# Approximate values from a learned model

Calculations on W₃Mn₂OsGa₂Mg₂Ca₂Ba₈O₃₀ (Immm) with ML-r2SCAN+U yield a K_0 of 152 GPa.

With ML-HSE06, we obtain for CrAgF₅ (C2/m) an ε_inf of 2.95.